Estimates, from a fitted model

# ML-estimated C11 [gigapascals]; ML-estimated Debye temperature [K]
Si₃P₄ = 128, 494
Al2Se5Te = 35.1, 198
CaRu4Sb12 = 171, 269
Ca₃In₂N₄ = 178, 426
In₀.₈Mn₀.₈Co₅.₅₂W₀.₈₈ = 258, 371
TaLi = 132, 237
CaLiCl₃ = 49.1, 295
Mn1.2Zn0.8NF = 196, 427
Ag0.9Ni0.1 = 147, 236
Sm₆Hg₆S₅O₁₈ = 128, 242
V₁.₉₉Mo₁.₀₁Si = 372, 577
Mg₃Al₈CoSi₆ = 157, 484
Mo₂₃C₆ = 471, 484
Ir₃S₈ = 232, 380
Gd₆CrO₁₂ = 221, 387
PtAg₂ = 235, 258